Estimated by a model fitted to DFT

[ML-r²SCAN+rVV10] Nb2B3(111)/Nb5Se4(100) interface: separation work = 1.7 J/m2
[ML-r²SCAN+rVV10] PtGe2(010)/AgAlTe2(101) interface (remark: this method failed a lab check: work of separation): separation work = 1 J/m2
[ML-r²SCAN+rVV10] YCu5(10-10)/Na(100) interface: separation work = 1.2 J/m2
[ML-r²SCAN+rVV10] B13C2(01-12)/SrCl2(111) interface (remark: this method failed a lab check: work of separation): separation work = 0.9 J/m2
[ML-r²SCAN+rVV10] Al(110)/β-W(100) interface: separation work = 4.7 J/m2
[ML-r²SCAN+rVV10] BaSnO3(100)/CuNbO3(110) interface: separation work = 1.4 J/m2
[ML-r²SCAN+rVV10] ThGe(100)/cubic CuI(100) interface (remark: this method failed a lab check: work of separation): separation work = 1.1 J/m2
[ML-r²SCAN+rVV10] Ni(110)/Co2Al9(001) interface: separation work = 4.6 J/m2
[ML-r²SCAN+rVV10] PrCd(111)/Ba3P2O8(0001) interface (remark: this method failed a lab check: work of separation): separation work = 1 J/m2
[ML-r²SCAN+rVV10] Ni3Sn4(20-1)/XeF2(101) interface (remark: this method failed a lab check: work of separation): separation work = 2 J/m2
[ML-r²SCAN+rVV10] Cu2GeTe3(010)/NbSb2(001) interface: separation work = 1.5 J/m2
[ML-r²SCAN+rVV10] Cu(100)/YNiSb(110) interface (remark: this method failed a lab check: work of separation): separation work = 2.4 J/m2
[ML-r²SCAN+rVV10] Dy(10-10)/Ti3AlC(110) interface: separation work = 3.2 J/m2
[ML-r²SCAN+rVV10] TiO2(001) (brookite structure) with a Ni(001) overlayer (remark: this method failed a lab check: a work of adhesion's change between two substrates): ideal work of separation (W_sep) = 1.8 J/m2
[ML-r²SCAN+rVV10] CoSi2(111)/ScGe(010) interface: separation work = 2.2 J/m2
[ML-r²SCAN+rVV10] AuSn4(110)/TaB(010) interface: separation work = 3.4 J/m2